Machine-learning estimates, not calculations

zinc blende AlAs (F-43m), migration of the Ge interstitial, charge state -2 by ML-DFT-r2SCAN -> migration barrier 1 eV
zinc blende ZnS (F-43m), migration of the Hf interstitial, charge state +4 by surrogate DFT-HSE06 -> migration barrier 1.81 eV
C (Fd-3m), Au on C's site next to Ge on C's site by ML-DFT-HSE06 (remark: shallow levels aren't counted) -> transition level above valence band (+1/0) 1.08 eV
cubic Sc2O3, (Be_{i} + Ag_{Sc}) complex by ML-predicted DFT-HSE06 (remark: shallow levels aren't counted) -> transition level below conduction band (0/-2) 0.41 eV
rhombohedral LaAlO3 (R-3c), (Fe_{La} + C_{O}) complex by ML-estimated DFT-HSE06 (remark: shallow levels aren't counted) -> transition level below conduction band (+5/+3) 3.41 eV
bixbyite In2O3 (Ia-3), (Si_{O} + Mg_{In}) complex by estimated DFT-HSE06 -> binding energy (positive if they attract) (Mg_In(-1) + Si_O(+2) → Mg_In–Si_O(+1)) 1.68 eV
zinc blende SiGe, (B_{Si} + Au_{Ge}) complex, an ordered alloy by ML-DFT-HSE06 (remark: shallow levels aren't counted) -> transition level above valence band (-1/-2) 0.79 eV
β-Si3N4 (P63/m), (Ti_{Si} + S_{N}) complex by ML-predicted DFT-HSE06 -> binding energy (positive if they attract) (Fermi level at the valence band's top) 0.27 eV
alpha-quartz SiO2 (P3221), (K_{Si} + Ge_{Si}) complex by ML-estimated DFT-HSE06 (remark: shallow levels aren't counted) -> transition level above valence band (0/-1) 1.95 eV
rutile GeO2 (P42/mnm), Sb on Ge's site next to Se on O's site by ML-estimated DFT-HSE06 (remark: shallow levels aren't counted) -> transition level above valence band (+3/+2) 0.4 eV
diamond cubic Si, (Cu_{i} + Pt_{Si}) complex by ML-estimated DFT-HSE06 -> binding energy (positive if they attract) (Fermi level at mid-gap) 0.58 eV
wurtzite ZnO (P63mc), Ga on Zn's site next to interstitial Co by ML-predicted DFT-HSE06 -> binding energy (positive if they attract) (Ga_Zn(+1) + Co_i(+2) → Ga_Zn–Co_i(+3)) -1.17 eV
2H-WS2 (P63/mmc), Ge on W's site next to interstitial Ni by estimated DFT-HSE06 -> binding energy (positive if they attract) (between neutral defects) 1.31 eV
wurtzite GaN (P63mc), Ca on Ga's site next to Sc on Ga's site by ML-DFT-HSE06 (remark: shallow levels aren't counted) -> transition level above valence band (+1/0) 0.07 eV
ceria (CeO2) (Fm-3m), C on Ce's site next to O on Ce's site by surrogate DFT-HSE06 -> binding energy (positive if they attract) (C_Ce(+1) + O_Ce(+2) → C_Ce–O_Ce(+3)) 1.11 eV
4H-SiC (P63mc), B on Si's site next to Pd on Si's site by ML-predicted DFT-HSE06 -> binding energy (positive if they attract) (between neutral defects) 0.68 eV
alpha-SnO (P4/nmm), (N_{i} + Br_{O}) complex by ML-DFT-HSE06 -> binding energy (positive if they attract) (Br_O(+1) + N_i(+1) → Br_O–N_i(+2)) -0.34 eV
tetragonal SrTiO3 (I4/mcm), C on O's site next to In on Sr's site by ML-predicted DFT-HSE06 -> binding energy (positive if they attract) (C_O(0) + In_Sr(+1) → C_O–In_Sr(+1)) 0.69 eV
CuAu-I ordered InGaAs2, (V_{As} + Ba_{Ga}) complex, an ordered alloy by surrogate DFT-HSE06 -> binding energy (positive if they attract) (Ba_Ga(0) + v_As(+1) → Ba_Ga–v_As(+1)) 1.22 eV
monoclinic ZrO2 (P21/c), migration of the Mo interstitial, charge state +1 by ML-estimated DFT-r2SCAN -> migration barrier 2.69 eV
anatase TiO2, (Lu_{Ti} + Al_{Ti}) complex by ML-predicted DFT-HSE06 -> binding energy (positive if they attract) (between neutral defects) 0.73 eV
wurtzite AlN (P63mc), interstitial Co next to interstitial O by surrogate DFT-HSE06 (remark: shallow levels aren't counted) -> transition level above valence band (+1/0) 2.61 eV
zinc blende BAs (F-43m), migration of the Si interstitial, charge state -1 by ML-DFT-r2SCAN -> migration barrier 1.3 eV
HfZrO4 (Pc), (Ta_{Zr} + K_{Zr}) complex, an ordered alloy by surrogate DFT-HSE06 -> binding energy (positive if they attract) (K_Zr(-3) + Ta_Zr(-1) → K_Zr–Ta_Zr(-4)) -0.17 eV